Properties predicted by machine learning for possibly hypothetical materials (not simulated directly):

Zn8PdAl15O32 (C2/m) was studied in ML-DFT-r2SCAN, where its CBM effective mass equals 5.4 m0.